# Machine-learning estimates for materials that may not exist (not first-principles results)

- SrCa₂MgW₄O₁₆ (space group No. 82): ML-r2SCAN+rVV10 compression modulus 87 GPa
- Lu₃Sb₅O₁₂ (space group No. 217): ML-r2SCAN compression modulus 76 GPa
- La2B3Au5 (space group P4mm): ML-r2SCAN compression modulus 120 GPa
- In₂W₂O₅ (space group No. 12): ML-r2SCAN compression modulus 74 GPa